{"compound": "zinc metagermanate", "space_group": "R-3", "system": "Er replacing Zn (Er_Zn), growth conditions giving the lowest defect formation energy", "method": "ML-r2SCAN with HSE06 band edges", "remark": "further charges may be stable", "defect formation energy at the valence band maximum (q = +1) [eV]": -2.2}
{"compound": "Cu2CdGeSe2S2", "space_group": "C2", "system": "N replacing Se (N_Se), growth conditions giving the lowest defect formation energy", "method": "ML-r2SCAN with HSE06 band edges", "remark": "further charges may be stable", "defect formation energy at the valence band maximum (q = +1) [eV]": 3.7}
{"compound": "MgSe", "space_group": "P63mc", "system": "At on Se's site, in the growth that favours it most", "method": "ML-r2SCAN+rVV10 with HSE06 band edges", "remark": "further charges may be stable", "defect formation energy at the valence band maximum (q = +1) [eV]": -1.7}
{"compound": "Sn2GeO6", "space_group": "Pbcn", "system": "Ge vacancy defect (Vac_Ge), growth conditions giving the lowest defect formation energy", "method": "ML-r2SCAN with HSE06 band edges", "remark": "further charges may be stable", "defect formation energy at the valence band maximum (q = +1) [eV]": 7.0}
{"compound": "magnesium metasilicate", "space_group": "R-3", "system": "Mg self-interstitial (Mg_i), growth conditions giving the lowest defect formation energy", "method": "ML-r2SCAN with HSE06 band edges", "remark": "further charges may be stable", "defect formation energy at the valence band maximum (q = +1) [eV]": 1.2}
{"compound": "AsSe2", "space_group": "C2", "system": "Cl replacing Se (Cl_Se), growth conditions giving the lowest defect formation energy", "method": "ML-r2SCAN+rVV10 with HSE06 band edges", "remark": "further charges may be stable", "defect formation energy at the valence band maximum (q = +1) [eV]": 0.1}
{"compound": "hafnium disulphide", "space_group": "P63/mmc", "system": "Al replacing Hf (Al_Hf), growth conditions giving the lowest defect formation energy", "method": "ML-r2SCAN+rVV10 with HSE06 band edges", "remark": "further charges may be stable", "defect formation energy at the valence band maximum (q = +1) [eV]": 1.4}
{"compound": "MgSiAsSb", "space_group": "Cc", "system": "Al replacing Si (Al_Si), growth conditions giving the lowest defect formation energy", "method": "ML-r2SCAN with HSE06 band edges", "remark": "further charges may be stable", "defect formation energy at the valence band maximum (q = +1) [eV]": 1.4}
{"compound": "BeSnAsP", "space_group": "I212121", "system": "Sb on Sn's site, in the growth that favours it most", "method": "ML-r2SCAN with HSE06 band edges", "remark": "further charges may be stable", "defect formation energy at the valence band maximum (q = +1) [eV]": 0.4}
{"compound": "ordered Mg0.8Zn0.2Te", "space_group": "R3m", "system": "Zn vacancy defect (Vac_Zn), growth conditions giving the lowest defect formation energy", "method": "ML-r2SCAN+rVV10 with HSE06 band edges", "remark": "further charges may be stable", "defect formation energy at the valence band maximum (q = +1) [eV]": 2.0}
{"compound": "BaTiO3", "space_group": "C2221", "system": "Ba vacancy, in the growth that favours it most", "method": "ML-r2SCAN with HSE06 band edges", "remark": "further charges may be stable", "defect formation energy at the valence band maximum (q = +1) [eV]": 2.9}
{"compound": "Ba2Y2O5", "space_group": "C2/m", "system": "Zr replacing Y (Zr_Y), growth conditions giving the lowest defect formation energy", "method": "ML-r2SCAN with HSE06 band edges", "remark": "further charges may be stable", "defect formation energy at the valence band maximum (q = +1) [eV]": -2.8}
{"compound": "scandium orthoniobate", "space_group": "Pnc2", "system": "H interstitial (H_i), growth conditions giving the lowest defect formation energy", "method": "ML-r2SCAN with HSE06 band edges", "remark": "further charges may be stable", "defect formation energy at the valence band maximum (q = +1) [eV]": -2.5}
{"compound": "Ba4NaAlSn2P6", "space_group": "Imma", "system": "H interstitial (H_i), growth conditions giving the lowest defect formation energy", "method": "ML-r2SCAN+rVV10 with HSE06 band edges", "remark": "further charges may be stable", "defect formation energy at the valence band maximum (q = +1) [eV]": 0.2}
{"compound": "Cs2Rb2Si3As4S12", "space_group": "P-3", "system": "Cs-on-S antisite (Cs_S), growth conditions giving the lowest defect formation energy", "method": "ML-r2SCAN with HSE06 band edges", "remark": "further charges may be stable", "defect formation energy at the valence band maximum (q = +1) [eV]": 0.6}
{"compound": "barium triselenide", "space_group": "P-421m", "system": "Cl replacing Se (Cl_Se), growth conditions giving the lowest defect formation energy", "method": "ML-r2SCAN+rVV10 with HSE06 band edges", "remark": "further charges may be stable", "defect formation energy at the valence band maximum (q = +1) [eV]": 0.3}
{"compound": "MgGeO3", "space_group": "I41/a", "system": "Br on O's site, in the growth that favours it most", "method": "ML-r2SCAN with HSE06 band edges", "remark": "further charges may be stable", "defect formation energy at the valence band maximum (q = +1) [eV]": -0.4}
{"compound": "Dy2OS2", "space_group": "P21/c", "system": "F replacing S (F_S), growth conditions giving the lowest defect formation energy", "method": "ML-r2SCAN with HSE06 band edges", "remark": "further charges may be stable", "defect formation energy at the valence band maximum (q = +1) [eV]": -1.7}
{"compound": "cadmium germanium diphosphide", "space_group": "I-42d", "system": "Nd replacing Cd (Nd_Cd), growth conditions giving the lowest defect formation energy", "method": "ML-r2SCAN with HSE06 band edges", "remark": "further charges may be stable", "defect formation energy at the valence band maximum (q = +1) [eV]": 1.2}
{"compound": "Zr3GeO8", "space_group": "I-42m", "system": "H interstitial (H_i), growth conditions giving the lowest defect formation energy", "method": "ML-r2SCAN with HSE06 band edges", "remark": "further charges may be stable", "defect formation energy at the valence band maximum (q = +1) [eV]": -1.7}
{"compound": "CsRb2In2B2As5", "space_group": "P1", "system": "As self-interstitial (As_i), growth conditions giving the lowest defect formation energy", "method": "ML-r2SCAN+rVV10 with HSE06 band edges", "remark": "further charges may be stable", "defect formation energy at the valence band maximum (q = +1) [eV]": 1.0}
{"compound": "BaTe", "space_group": "Fm-3m", "system": "Ba vacancy, in the growth that favours it most", "method": "ML-r2SCAN with HSE06 band edges", "remark": "further charges may be stable", "defect formation energy at the valence band maximum (q = +1) [eV]": 2.6}
{"compound": "ordered In0.25Al0.75N", "space_group": "Cm", "system": "H interstitial (H_i), growth conditions giving the lowest defect formation energy", "method": "ML-r2SCAN with HSE06 band edges", "remark": "further charges may be stable", "defect formation energy at the valence band maximum (q = +1) [eV]": -0.5}
{"compound": "RaZn2(PO4)2", "space_group": "P21/c", "system": "Cl replacing O (Cl_O), growth conditions giving the lowest defect formation energy", "method": "ML-r2SCAN with HSE06 band edges", "remark": "further charges may be stable", "defect formation energy at the valence band maximum (q = +1) [eV]": -1.6}
{"compound": "zinc(II) selenide", "space_group": "F-43m", "system": "Rh replacing Zn (Rh_Zn), growth conditions giving the lowest defect formation energy", "method": "ML-r2SCAN+rVV10 with HSE06 band edges", "remark": "further charges may be stable", "defect formation energy at the valence band maximum (q = +1) [eV]": 0.7}
{"compound": "CdO", "space_group": "P63mc", "system": "Ru on Cd's site, in the growth that favours it most", "method": "ML-r2SCAN with HSE06 band edges", "remark": "further charges may be stable", "defect formation energy at the valence band maximum (q = +1) [eV]": 0.0}
{"compound": "YWB4", "space_group": "Pbam", "system": "H interstitial (H_i), growth conditions giving the lowest defect formation energy", "method": "ML-r2SCAN with HSE06 band edges", "remark": "further charges may be stable", "defect formation energy at the valence band maximum (q = +1) [eV]": 1.3}
{"compound": "indium(II) sulfide", "space_group": "Pnnm", "system": "F replacing S (F_S), growth conditions giving the lowest defect formation energy", "method": "ML-r2SCAN with HSE06 band edges", "remark": "further charges may be stable", "defect formation energy at the valence band maximum (q = +1) [eV]": -0.6}
{"compound": "Mg6GaN5", "space_group": "P63/mcm", "system": "Si replacing Ga (Si_Ga), growth conditions giving the lowest defect formation energy", "method": "ML-r2SCAN with HSE06 band edges", "remark": "further charges may be stable", "defect formation energy at the valence band maximum (q = +1) [eV]": -1.8}
{"compound": "MgCdZnO3", "space_group": "P21", "system": "Pr replacing Zn (Pr_Zn), growth conditions giving the lowest defect formation energy", "method": "ML-r2SCAN with HSE06 band edges", "remark": "further charges may be stable", "defect formation energy at the valence band maximum (q = +1) [eV]": -1.2}
{"compound": "B3 calcium monoselenide", "system": "Mn replacing Ca (Mn_Ca), growth conditions giving the lowest defect formation energy", "method": "ML-r2SCAN+rVV10 with HSE06 band edges", "remark": "further charges may be stable", "defect formation energy at the valence band maximum (q = +1) [eV]": -0.4}
{"compound": "magnesium metatitanate", "space_group": "R3c", "system": "Li replacing Mg (Li_Mg), growth conditions giving the lowest defect formation energy", "method": "ML-r2SCAN with HSE06 band edges", "remark": "further charges may be stable", "defect formation energy at the valence band maximum (q = +1) [eV]": 1.4}